# A fitted model's guesses for materials that may not exist

[ML-r²SCAN] LaYGaCo [#38]: interband ε2 (1.25 eV) = 28
[ML-r²SCAN] InRh6As [P4/mmm]: interband ε2 (1.25 eV) = 48
[ML-r²SCAN] RhAg2In3 [#123]: interband ε2 (1.25 eV) = 26
[ML-r²SCAN] Ca2ZrAl3Ga4Fe [#166]: interband ε2 (1.25 eV) = 26
[ML-r2SCAN+U] Ca4CrNb3S12 [#229]: interband ε2 (1.25 eV) = 2.7
[ML-r²SCAN] FeGaCu [I4/mmm]: interband ε2 (1.25 eV) = 23
[ML-r²SCAN] Ca4Hf3Ge [#15]: interband ε2 (1.25 eV) = 24
[ML-r²SCAN] SiMo4 [#74]: interband ε2 (1.25 eV) = 40
[ML-r2SCAN+rVV10] Sc17Sb6Te10Se2 [I4/mmm]: interband ε2 (1.25 eV) = 7
[ML-r2SCAN+rVV10] NaCa4La2In2Bi4 [#119]: interband ε2 (1.25 eV) = 11
[ML-r²SCAN] Y4S3 [#12]: interband ε2 (1.25 eV) = 25
[ML-r²SCAN] Ca2MgScS4 [#10]: interband ε2 (1.25 eV) = 1.0